# Output of a DFT surrogate for materials that may not exist

Calculations on cubic plutonium vanadium chromium nitride (Pu4VCr3N8) [No. 229] with ML-r²SCAN yield a magnetic energy difference ΔE = E_other − E_FM (lowest-energy other order) of -81 meV per magnetic atom. Calculations on Al2CoCuMo2Ru2Pt4 [P4/nmm] with ML-r²SCAN yield a magnetic energy difference ΔE = E_other − E_FM (lowest-energy other order) of -17 meV per magnetic atom. Calculations on Fe4Pd13Sn3 [Pmm2] with ML-r²SCAN yield a magnetic energy difference ΔE = E_other − E_FM (lowest-energy other order) of 0 meV per magnetic atom. With ML-r2SCAN+U, we obtain for Co2FeCu3O6 [C2/m] a magnetic energy difference ΔE = E_other − E_FM (lowest-energy other order) of -9 meV per magnetic atom. With ML-r²SCAN, we obtain for trigonal nickel oxide (Ni11O10) [No. 164] a magnetic energy difference ΔE = E_other − E_FM (lowest-energy other order) of -142 meV per magnetic atom. With ML-r²SCAN, we obtain for MnNi3Ga4 [I4/mmm] a magnetic energy difference ΔE = E_other − E_FM (lowest-energy other order) of -6 meV per magnetic atom. Calculations on hexagonal Y-Mn-Ba compound YMnBa4 [No. 186] with ML-r²SCAN yield a magnetic energy difference ΔE = E_other − E_FM (lowest-energy other order) of -23 meV per magnetic atom. With ML-r²SCAN, we obtain for orthorhombic calcium magnesium cobalt fluoride (CaMg7Co8F32) [No. 36] a magnetic energy difference ΔE = E_other − E_FM (lowest-energy other order) of -4 meV per magnetic atom. Calculations on Ta5VC3 [P31m] with ML-r²SCAN yield a magnetic energy difference ΔE = E_other − E_FM (lowest-energy other order) of -5 meV per magnetic atom. With ML-r²SCAN, we obtain for Y4Co3CuSi4 [C2/m] a magnetic energy difference ΔE = E_other − E_FM (lowest-energy other order) of -10 meV per magnetic atom. With ML-r²SCAN, we obtain for rhombohedral mercury vanadium oxide (Hg6VO12) [No. 148] a magnetic energy difference ΔE = E_other − E_FM (lowest-energy other order) of 0 meV per magnetic atom. With ML-r²SCAN, we obtain for MnCo2Al8 [Cmmm] a magnetic energy difference ΔE = E_other − E_FM (lowest-energy other order) of -12 meV per magnetic atom.